Ca4Ta3Mn10Rh4W (P4/mmm, tetragonal); ML-DFT (r2SCAN); shear modulus of elasticity 44.0 GPa
Al(111) on top of K2Se3(010); ML-r²SCAN+rVV10 with HSE06 band edges (remark: this method failed a lab check); Schottky barrier Φn 0.28 eV
MgGeN2 (Pna2_1, orthorhombic), Ge-site Al, in the growth regime where the defect forms most readily; ML-r²SCAN with HSE06 band edges (remark: further charges may be stable); formation energy ΔEf with the Fermi level at the center of the bandgap 0.77 eV
SrSn5Al2 (Immm, orthorhombic); ML-DFT (r2SCAN); bulk modulus K 46.5 GPa
MgSSi2O6 (C2/c), (010) surface, from the bulk band edges; ML-hybrid DFT (HSE06); VBM depth below vacuum 7.34 eV
CaGaO(BO3) (Ccc2), Ni on B's site, in the growth that favours it most; ML-r²SCAN with HSE06 band edges (remark: further charges may be stable); formation energy ΔEf with the Fermi level at the center of the bandgap 2.08 eV
InP/In0.6875Ga0.3125As0.5P0.5 heterojunction (substrate: InP(001)); ML-HSE06 with spin–orbit coupling (remark: this method failed a lab check); band offset CBM(In0.6875Ga0.3125As0.5P0.5) − CBM(InP) -0.17 eV
CsBa2UO5 (Immm, orthorhombic); ML-hybrid DFT (HSE06); high-frequency relative permittivity 3.62
Cs3PO4 (P6_3, hexagonal); ML-DFT (r2SCAN); static dielectric constant κ 7.6
Pd4GaSi7 (Cm, monoclinic); ML-DFT (r2SCAN); bulk modulus K 136 GPa
W2FeB4 (R-3); ML-DFT (r2SCAN); formation enthalpy -0.25 eV/atom
Sn3MoPtPbO13 (P1, triclinic); ML-hybrid DFT (HSE06); high-frequency relative permittivity 5.24